Estimated by a model fitted to DFT

crystal	theory	remark	work of separation [J/m²]
orthorhombic NiSi(111) with a hexagonal ScB$_2$(11$\bar{2}$0) overlayer	estimated r2SCAN+rVV10	-	3.9
orthorhombic ZrPtGe(001) with a fcc Pb(100) overlayer	estimated r2SCAN+rVV10	-	1.9
C2/m TiO(001) on P3121 Te(10-10)	estimated r2SCAN+rVV10	this method failed a lab check: work of separation	2
Pm-3m FeCo(110) on Fd-3m HfMo2(110)	estimated r2SCAN+rVV10	-	4.4